Properties predicted by machine learning for materials that may not exist (not calculations)

orthorhombic Hf₂Zn₂Pd₃ in Cmm2
functional: ML-r2SCAN
intraband plasma frequency: 3.34 eV

TaN(110)/1L Bi₂Se₃ junction
functional: ML-r2SCAN+rVV10 with HSE06 band edges
remark: this method failed a lab check
n-SBH: -0.52 eV

orthorhombic CaSc₂Ti₅O₁₄ in Fdd2
functional: ML-r2SCAN+U
bulk modulus: 171 GPa

ScSi on F-terminated diamond(001)
functional: ML-r2SCAN
specific interfacial energy: -2.78 J m⁻²

BaAc2O4 in Pnma
functional: ML-r2SCAN+rVV10
rigidity modulus: 38.5 GPa

In0.25Al0.75As/In0.25Al0.75P on GaAs(001)
functional: ML-HSE06 with spin–orbit coupling
remark: this method failed a lab check
E_c(In₀.₂₅Al₀.₇₅P) - E_c(In₀.₂₅Al₀.₇₅As): -0.27 eV

monolayer MoSe2 on V(100)
functional: ML-r2SCAN+rVV10 with HSE06 band edges
remark: this method failed a lab check
n-SBH: 0.97 eV

In₀.₀₆₂₅Al₀.₉₃₇₅P/Al₀.₇₅Ga₀.₂₅P, coherently strained to (001)-oriented GaAs₀.₈₁₂₅P₀.₁₈₇₅
functional: ML-HSE06 with spin–orbit coupling
remark: this method failed a lab check
E_v(In₀.₀₆₂₅Al₀.₉₃₇₅P) - E_v(Al₀.₇₅Ga₀.₂₅P): -0.13 eV

ThSiZr4Ge2O16 in P2, temperature: 300
functional: ML-r2SCAN
isotopically pure average lattice thermal conductivity at 300 K (r2SCAN, BTE): 2.14 W/(m·K)

amorphous Se₀.₅₃S₀.₃₅Ge₀.₁₂
functional: ML-r2SCAN+rVV10
remark: a learned potential made the glass
volumetric mass density: 3.46 g/cm^3

P-3m1 Ti2O(0001) on R-3c Fe2O3(10-11)
functional: ML-r2SCAN+rVV10
remark: this method failed a lab check
work of separation W_sep: 4.69 J m⁻²

monoclinic Mg₆Ta₁₀Zn₄Ni₃Se₂ in Cm, (100) face
functional: ML-r2SCAN
work function: 3.87 eV

crystalline Ta₃AlN₄ gate electrode on a-SiO₂
functional: ML-r2SCAN
remark: a learned potential made the glass
work of adhesion W_ad for rigid separation: 1.19 J m⁻²

WLaO3 in R-3c, (01-12) surface
functional: an ML model of the study of adsorption in HSE06+D4 (starting from r2SCAN's structures)
OH adsorption energy (HSE06+D4): -1.78 eV

orthorhombic KPtPd₂ in Pnma, (011) face
functional: ML-r2SCAN+rVV10
work function: 2.62 eV

ThNI in P4/nmm, Se on N's site, in the growth that favours it most
functional: ML-r2SCAN+rVV10 with HSE06 band edges
remark: further charges may be stable
formation energy ΔE_f with the Fermi level at the center of the bandgap: 1.70 eV

LaPdCu4 in F-43m
functional: ML-r2SCAN
E_f: -0.24 eV per atom

orthorhombic Sr₃Ni₄As₄ in Immm
functional: ML-r2SCAN+rVV10
intraband plasma frequency: 3.11 eV

amorphous Te₀.₄₈Se₀.₃₆In₀.₁₆
functional: ML-r2SCAN with HSE06's shift
remark: a learned potential made the glass; this method failed a lab check
estimated Tauc optical gap: 0.73 eV

orthorhombic LiBe₅NOF₁₂ in Fmmm, temperature: 300
functional: ML-r2SCAN
isotopically pure average lattice thermal conductivity at 300 K (r2SCAN, BTE): 2.40 W/(m·K)

hexagonal CsAl₃(SeO₃)₂F₆ in P6₃mc
functional: ML-r2SCAN
rigidity modulus: 31.2 GPa

Ti3Pd5 on ZnO(0001)
functional: ML-r2SCAN with HSE06 band edges
remark: this method failed a lab check
n-SBH: -0.73 eV

monoclinic La₂Ni₁₂P₅ in P2₁/m, (101̄) face
functional: ML-r2SCAN
surface energy γ: 1.54 J m⁻²

amorphous Mg77Se23 oxide
functional: ML-r2SCAN+rVV10
remark: a learned potential made the glass
E_form: -2.47 eV per atom